| crystal | symmetry | system | functional | remark | result |
|---|---|---|---|---|---|
| amorphous SiO2/HfO2 stack with an oxide layer whose cations are 50% molybdenum and 50% gallium | - | - | ML-r²SCAN | a learned potential made the glass; this method failed a lab check; the HfO2 is largely crystalline | ΔVth -0.017 V |
| Nb18N19 (20-1) surface | C2, monoclinic | - | ML-r²SCAN | - | DFT-r2SCAN adsorption energy of atomic fluorine -2.18 eV |
| Y4Ti3MnAs4Rh12 | P4/mmm | (001) surface | ML-r²SCAN | - | E_vac − EF 3.10 eV |
| NiPS3 | R-3 | P and S on each other's sites, charge: 0 | ML-r2SCAN+rVV10 | - | formation energy of a close antisite pair 3.50 eV |
| Nb6AlTe | Pm-3 | (110) surface | ML-r2SCAN+rVV10 | - | γ_surf 2.25 J/m² |
| Ru8Gd2CaSi4As4 | P4/mmm, tetragonal | - | ML-r²SCAN | - | predicted energy band gap 0.00 eV |
| P4132 Ta3Al2C(100) on a Pm-3m BaZrO3(100) substrate | - | - | ML-r2SCAN+rVV10 with HSE06 band edges | this method failed a lab check | electron barrier height 0.94 eV |
| Na2LiFeH6 | P-3m1 | - | ML-r²SCAN | - | CBM effective mass 3.6 m0 |
| Pt(001) on LaPO4(001) (monazite structure) | - | - | ML-r2SCAN+rVV10 with HSE06 band edges | - | electron barrier height 4.17 eV |
| CuSr2O2F2 | I4/mmm, tetragonal | - | ML-r2SCAN+U and HSE06 | - | static dielectric constant ε0 10.3 |
| ZnxMg1−xSe (x = 0.8125)/Al0.9375Ga0.0625As0.5625P0.4375 heterojunction, (001) orientation, at the in-plane lattice constant of AlAs | - | - | ML-HSE06 with spin–orbit coupling | this method failed a lab check | CBO (Al0.9375Ga0.0625As0.5625P0.4375 relative to Zn0.8125Mg0.1875Se) -0.05 eV |
| Zn2TeSe | P-4m2 | Te vacancy, in the growth that favours it most | ML-r2SCAN+rVV10 with HSE06 band edges | further charges may be stable | energy of defect formation with the Fermi level at the gap centre 2.14 eV |
| a-Al0.7Si0.3SeN0.43/4H-SiC insulator-semiconductor interface | - | - | ML-r2SCAN with hybrid band edges | a learned potential made the glass; this method failed a lab check | CBO (Al0.7Si0.3Se1N0.43 relative to 4H-SiC) 0.91 eV |
| CuZn3La2O7 (10-2) surface | P-1, triclinic | from the bulk band edges | ML-HSE06 | - | ionisation energy 5.74 eV |
| TiZr3O8 | I-42m, tetragonal | Al substitutional on Ti (AlTi), Δμ at the growth limit of lowest defect ΔHf | ML-r2SCAN with HSE06 band edges | further charges may be stable | energy of defect formation with the Fermi level at the gap centre 0.05 eV |
| Al3GaPtPb3O14 | Cm | - | ML-HSE06 | - | ε∞ 4.79 |
| Mg2BaRb2GeTe2 | R-3m, rhombohedral | - | ML-HSE06 | - | predicted energy band gap 1.03 eV |
| Cd3Te2S | Cmc21, orthorhombic | - | ML-r2SCAN+rVV10 | without LO-TO splitting | highest optical phonon frequency at Γ 272 cm-1 |
| Rh42Ni28O5 | I4/m, tetragonal | neutral Rh vacancy (VRh), Rh-rich growth conditions | ML-r²SCAN | - | defect formation enthalpy ΔHf 0.79 eV |
| Na2CdSnTe4 | I-42m | - | ML-r²SCAN | - | high-frequency dielectric constant ε∞ (r2SCAN) 7.61 |
| Hf3N2 (105) surface | Immm, orthorhombic | - | ML-r2SCAN+rVV10 | - | E_vac − EF 3.20 eV |
| NaRbTe5 | Cm, monoclinic | Sr substitutional on Rb (SrRb) | ML-HSE06 | further charges may be stable | (1+/0) charge transition level above the VBM 0.81 eV |
| a-Er0.7Al0.3O1.5/GaP insulator-semiconductor interface | - | - | ML-r2SCAN with hybrid band edges | a learned potential made the glass; this method failed a lab check; 4f levels left out | CBO (Er0.7Al0.3O1.5 relative to GaP) 1.45 eV |
| Tm4Mn6AlGe | P-3m1 | - | ML-PBEsol | - | modulus of rigidity 57 GPa |